Within ML-r2SCAN with HSE06 band edges, the ErH2/InP(001) contact (remark: this method failed a lab check; 4f levels left out) is found to have an n-SBH of 0.0 eV.
the RhSn/SiGe(001) contact was studied in ML-r2SCAN with HSE06 band edges (remark: this method failed a lab check), where its n-SBH equals 0.8 eV.